Estimated by a model fitted to DFT

Crystal & Space group & Case & Functional & Remark & Result \\
\hline
monoclinic HfO2 & - & first-neighbour pair formed by interstitial Cr and one Mg atom in place of a host Hf atom & estimated HSE06 & shallow levels aren't counted & thermodynamic +2/+1 level above the valence band 1.8 eV \\
monoclinic ZrO2 & P21/c & Ca substituting for Zr paired with an extra Ni atom between lattice sites at nearest-neighbour distance & ML-estimated HSE06 & shallow levels aren't counted & E(+2/+1) − E_VBM 0.46 eV \\
cubic GaAs & - & Se_As-Mn_i complex & surrogate HSE06 & - & E_B (neutral) 0.2 eV \\
α-quartz SiO2 & P3221 & nearest-neighbour configuration of a single Cu interstitial and N occupying one O site & ML-predicted HSE06 & shallow levels aren't counted & charge transition level (0/-2) below the conduction band minimum 0.8 eV \\
α-Al2O3 & - & complex of C substituting for Al and the N interstitial at nearest-neighbour separation & estimated HSE06 & - & defect-pair binding energy for C_Al(-2) + N_i(-1) → C_Al–N_i(-3) 2.04 eV \\
3C-SiC & - & single Be atom replacing Si directly beside substitutional Bi on the Si site & ML-estimated HSE06 & shallow levels aren't counted & E(+1/0) − E_VBM 0.01 eV \\
diamond cubic Si & Fd-3m & interstitial O next to interstitial vanadium (V, which isn't a vacancy) & estimated hybrid DFT (HSE06) & shallow levels aren't counted & (+2/+1) double donor level above the valence band 0.22 eV \\
SiGe & F-43m & migration of interstitial tin, ordered zinc-blende, charge +1 & ML-predicted r2SCAN & - & migration barrier 1.37 eV \\
Hf0.5Zr0.5O2 in hafnia's polar orthorhombic form, with Hf and Zr in alternate (001) planes & - & nearest-neighbor pair of an oxygen atom at an interstitial site and a zirconium vacancy & ML-predicted HSE06 & - & binding energy (positive if they attract) (Fermi level at mid-gap) 0.33 eV \\
wurtzite AlN & P63mc & nearest-neighbor pair of a Cl interstitial and B at an Al site & ML-HSE06 & - & binding energy when E_F lies at the conduction band's bottom 1.1 eV \\
α-GaN & - & O_N-Li_i complex & ML-predicted HSE06 & - & binding energy for all-neutral constituents -0.33 eV \\
ZnTe & - & C_Te + V_Te complex with charge -2, zinc-blende & surrogate HSE06 & - & rate-limiting migration barrier 2.22 eV \\